Neural-network predictions for materials that may not exist (not calculations):

| crystal | functional | result |
|---|---|---|
| RbLaO2(10-14) on YNbO4(010) | ML-r2SCAN+rVV10 with HSE06 band edges | barrier height for holes going from RbLaO2 to YNbO4 1.48 eV |
| ScCl3(0001) on YOF(0001) | ML-r2SCAN+rVV10 with HSE06 band edges | barrier height for holes going from ScCl3 to YOF -1.56 eV |